- NaSc(BH4)4 (space group No. 20): ML-DFT-r2SCAN predicted derivative of the band gap with respect to ln V 2.10 eV
- Sc$_4$NiO$_2$N (space group No. 139): ML-DFT-r2SCAN C66 105.2 GPa
- K$_3$PdH$_5$ (space group No. 127): ML-DFT-r2SCAN electron Fröhlich parameter α$_e$ 5.6
- BaIn$_7$Sn$_5$ (space group No. 44): ML-DFT-r2SCAN volumetric mass density 6.75 g cm⁻³